Q: What does ML-r2SCAN + SOC give for monoclinic AgAsSe3 (P2_1, #4)?
A: The conduction-band spin splitting Δ_c is 15.2 meV.

Task: estimate the ML-r2SCAN result for TiTaVRh (F-43m).
Answer: current spin polarization -57 %

Q: What does ML-r2SCAN give for tetragonal Ge4Zn5Al (P4/m, #83)?
A: The imaginary dielectric function ε_2 (interband only) at 2 eV is 27.9.

Task: estimate the ML-r2SCAN+U shifted to the HSE06 gap result for triclinic Ba2SrMn9Mo6O27 (P1, #1).
Answer: refractive index at a wavelength of 589 nm 2.46